Output of a DFT surrogate for real and hypothetical materials (not first-principles results).

We ran ML-HSE06 on Y-site Mn in YIn3P4O16 in Cmcm (remark: further charges may be stable) and found that its transition level ε(+/0) measured from the VBM is 0.23 eV.
We ran ML-r2SCAN+rVV10 on C15H13BrN2O in P2_1, monoclinic and found that its effective mass (holes) is 8.5 m0.
We ran ML-r²SCAN on melt-quenched amorphous Co86Al10B4 (remark: a learned potential made the glass) and found that its formation energy E_f is 0.03 eV/atom.
When the trigonal CaI2(0001)/4H SiC(10-10) interface, coincidence cell 3 is calculated with ML-r2SCAN+rVV10 (remark: this method failed a lab check), the work of interfacial separation is 0.27 J/m^2.